The (311) surface of CaNi2Sb (space group Fm-3m) was studied in ML-r2SCAN, where its E$_{surf}$ equals 0.6 J/m^2. The (123) surface of Pb2OsO5 (space group Immm) was studied in ML-r2SCAN, where its E$_{surf}$ equals 0.5 J/m^2.